A machine-learned model estimated all of the following values to approximate the stated functional; they are not calculations or measurements. Some random noise has been added.

We report the surrogate hybrid DFT (HSE06) incremental interstitial binding energy for a single nickel interstitial bound to a vacancy decorated with two S on adjacent substitutional sites in silicon-I (remark: all defects neutral) as 2.0 eV.
Using surrogate hybrid DFT (HSE06), we find that the pair binding energy for neutral defects (positive = bound) for O on Si's site next to interstitial Nb in zinc-blende SiGe (F-43m, an ordered alloy) is 2.6 eV.
The surrogate hybrid DFT (HSE06) functional places the complex binding energy (energy released on pairing) for neutral defects for a vacant Ge site paired with an Au-for-Si substitution in zinc-blende Si<sub>0.5</sub>Ge<sub>0.5</sub> (F-43m, long-range-ordered alloy) at 1.3 eV.
We report the surrogate hybrid DFT (HSE06) binding energy (positive if they attract) (between neutral defects) for a Si vacancy defect paired with Pt at an interstitial site in zinc-blende GeSi (compositionally ordered alloy) as about 3.5 eV.
At the surrogate hybrid DFT (HSE06) level, the binding energy (positive if they attract) (between neutral defects) for the (Ni_{i}–La_{Ge}) defect complex in diamond-cubic Ge (Fd-3m, #227) is about 1.77 eV.
This section concerns the defect in α-germanium made by adding interstitial sulfur to the BV cluster, whose interstitial trapping energy (energy before capture minus energy after, neutral charge states throughout) in surrogate hybrid DFT (HSE06) is 3.77 eV.
The pair binding energy (> 0 is attractive) for neutral pair from neutral constituents for niobium in an interstitial position next to yttrium at the silicon position in zinc-blende Si0.5Ge0.5 (F-43m, no. 216, compositionally ordered alloy), according to surrogate hybrid DFT (HSE06), is 2.3 eV.
Evaluating the capture energy (drop in energy on adding one neutral interstitial to the neutral cluster) for one lithium atom in an interstitial position attached to a vacancy with one Bi on neighbouring lattice sites in diamond-cubic Ge (Fd-3m) with surrogate hybrid DFT (HSE06) gives 1.58 eV.
According to surrogate hybrid DFT (HSE06), the E<sub>bind</sub> (neutral defects, positive if bound) for the Co<sub>Si</sub>-W<sub>Ge</sub> complex in zinc-blende Si<sub>0.5</sub>Ge<sub>0.5</sub> (F-43m, ordered alloy) equals 1.40 eV.
The surrogate hybrid DFT (HSE06) number for the sequential binding energy (energy with which the preformed neutral cluster holds one further neutral interstitial) of Si containing the Mo_i defect attached to a dopant-vacancy complex of composition Se2V is 2.0 eV.
Result for the (Br_Si–Na_Si) defect complex in Si, surrogate hybrid DFT (HSE06) level, pair binding energy (neutral defects, > 0 is attractive): 3.31 eV.
The pairing energy (energy released on pairing) for neutral pair from neutral constituents obtained with surrogate hybrid DFT (HSE06) for the Al–Si complex (Al(i)–Si(Ge)) in α-germanium is about 0.5 eV.
System: H at the Si position complexed with S in an interstitial position in zinc-blende Si0.5Ge0.5 (ordered mixed crystal); functional: surrogate hybrid DFT (HSE06); E_bind for neutral defects (energy cost of separating the pair): 2.7 eV.
Surrogate hybrid DFT (HSE06) E_b (energy released on pairing) for neutral defects for substitutional Ni complexed with substitutional Bi (Ni(Ge)–Bi(Ge)) in Ge: 1.3 eV.
The table lists the surrogate hybrid DFT (HSE06) binding energy of the complex (neutral defects, energy cost of separating the pair) for the Pd_i–C_Si complex in zincblende Si0.5Ge0.5 (F-43m, ordered arrangement of the alloy atoms) as 0.2 eV.
The surrogate hybrid DFT (HSE06) value of the E_bind (energy cost of separating the pair) for neutral defects for a F–Na defect pair (F_Si–Naᵢ) in Si is 2.2 eV.
For the Cr_Ge-S_Ge complex in zincblende SiGe (F-43m, an ordered alloy), the Eb (neutral pair from neutral constituents, energy cost of separating the pair) at the surrogate hybrid DFT (HSE06) level of theory is 1.5 eV.
With exchange and correlation described by surrogate hybrid DFT (HSE06), the complex binding energy (positive if bound) for neutral pair from neutral constituents for the Cuᵢ-Al_Si associate in zinc-blende Si₀.₅Ge₀.₅ (alloy in an ordered configuration) is 1.7 eV.
